| Crystal | Symmetry | Case | Method | Remark | Result |
|---|---|---|---|---|---|
| film of CsO(011) on CuGaS2(110) | - | - | ML-r²SCAN+rVV10 with HSE06 band edges | - | valence-band offset (CsO minus CuGaS2) 1.20 eV |
| largely disordered Lu3Cd on an a-Al2O3 substrate, with 7 interfacial O atoms per nm² | - | - | ML-DFT (r2SCAN) | a learned potential made the glass; this method failed a lab check | effective work function (EWF) 3.22 eV |
| Ca2RuPdSn4(001) surface | Amm2, no. 38 | - | ML-RPBE | - | H adsorption energy (RPBE) -0.02 eV |
| Al0.625Ga0.375As0.375P0.625/InAlP (In fraction 0.5) heterojunction grown on GaAs(001) | - | - | ML-HSE06 + spin-orbit coupling | this method failed a lab check | valence-band offset (Al0.625Ga0.375As0.375P0.625 minus In0.5Al0.5P) 0.24 eV |
| Mo3OP(170) surface | Cmcm, no. 63 | - | ML-DFT (r2SCAN) | - | E_surf 1.47 J/m² |
| BaCu2(AsO4)2 | P3m1, no. 156 | - | ML-r²SCAN+U | - | valence-band hole effective mass 6.5 m0 |
| amorphous Hf65Ti22Ni13 oxide | - | - | ML-r²SCAN with HSE06's shift | a learned potential made the glass; this method failed a lab check | predicted Tauc gap 4.25 eV |
| CdAl4As4S | P1, no. 1 | at a temperature of 300 K | ML-r²SCAN+rVV10 | - | phonon thermal conductivity of the isotopically pure crystal 12.7 W/(m·K) |
| cubic Cu3As(110) surface | - | - | ML-RPBE | - | O adsorption energy (RPBE) 1.36 eV |
| Tl2Li2GeCl6 | C2/m, no. 12 | - | ML-r²SCAN+U+rVV10 | - | electron effective mass 0.57 m0 |
| bismuth in nickel at 600 K | - | - | ML-DFT (r2SCAN) | - | ΔG_seg (bulk → GB) -1.15 eV |
| Co2PdAl2O8 | P-42m, no. 111 | - | ML-hybrid DFT (HSE06) | - | predicted band gap Eg 2.36 eV |